Surrogate-model predictions for possibly hypothetical materials.

Hg0.5625Cd0.0625Mg0.375Te/CdTe heterojunction on a (001) CdTe substrate; ML-HSE06 + spin-orbit coupling (remark: this method failed a lab check); band offset CBM(CdTe) − CBM(Hg0.5625Cd0.0625Mg0.375Te) 0.35 eV
Zn2WO5 (I4_1/amd), temperature: 300; ML-r²SCAN+rVV10; isotopically pure average lattice thermal conductivity at 300 K (r2SCAN, BTE) 1.95 W m-1 K-1
HoRh4Ge (F-43m); ML-DFT-r2SCAN (remark: 4f levels left out); predicted band gap 0.00 eV
RaThAs2 (R-3m); ML-DFT-r2SCAN; high-frequency dielectric constant ε∞ (r2SCAN) 12.1
VCrCo4Mo6Rh6 (Cm); ML-DFT-r2SCAN; intraband plasma frequency 3.13 eV
BaSrPdF6 (Aea2), absolute temperature 300 K; ML-DFT-r2SCAN; κL (isotopically pure) 1.50 W m-1 K-1
trigonal Sb2Te(0001) deposited on trigonal MgO2H2(0001); ML-r²SCAN+rVV10 with HSE06 band edges (remark: this method failed a lab check); n-type barrier height 5.08 eV
AlNi5Ga2 (I4/mmm); ML-DFT-r2SCAN; K0 188 GPa
amorphous Mg76Ta24 oxynitride with 40% N; an ML model of a learned potential; density 4.81 g/cc
amorphous Si74Al20Sc6 oxynitride with 63% N; ML-r²SCAN+rVV10 (remark: a learned potential made the glass); density 2.98 g/cc
Al0.5In0.5Sb/In0.5625Al0.375Ga0.0625Sb heterojunction on a (001) CdTe substrate; ML-HSE06 + spin-orbit coupling (remark: this method failed a lab check); band offset CBM(In0.5625Al0.375Ga0.0625Sb) − CBM(In0.5Al0.5Sb) -0.16 eV
Cu21Mg11Ti2S42 (R-3); ML-DFT-r2SCAN; K0 76 GPa
Mo, isolated Mn solute atom; ML-DFT-r2SCAN; solution enthalpy referenced to the pure solute element 0.24 eV
Ba in Ag at 550 K; ML-DFT-r2SCAN; grain boundary segregation free energy -1.38 eV
amorphous Si0.43Ta0.36Y0.21O1.53N0.36; ML-DFT-r2SCAN (remark: a learned potential made the glass); E_form -2.71 eV atom⁻¹
trigonal GaAsO4(0001) grown on wurtzite-stannite Cu2ZnSiS4(010); ML-r²SCAN+rVV10 with HSE06 band edges; band offset VBM(GaAsO4) − VBM(Cu2ZnSiS4) -3.03 eV
PbTi0.5Sn0.5O3/Bi0.5La0.5ScO3 heterojunction on a (001) PrScO3 substrate; an ML model of a dielectric-dependent hybrid + spin-orbit coupling (remark: this method failed a lab check); band offset CBM(La0.5Bi0.5ScO3) − CBM(PbSn0.5Ti0.5O3) 0.64 eV
YScTl2Se4 (R-3m); ML-r²SCAN and r²SCAN+rVV10; static k value 24.8
CoSeO3·2H2O (P21/c); ML-DFT-r2SCAN; K0 44.5 GPa
BaLaPd2O4 (001) surface (P4/mmm); ML-DFT-r2SCAN; work function 1.38 eV
CaIrF6 (R-3); ML-r²SCAN+rVV10; K0 23.4 GPa
Sm3YFe4O12 (Pm); ML-r²SCAN+U and HSE06; static k value 24.4
TlAcF4 (I4_1/amd); ML-DFT-r2SCAN; ion-clamped dielectric constant 2.76
Y3FeC4 (112) surface (Immm); ML-r²SCAN+rVV10; γ_surf 1.52 J/m2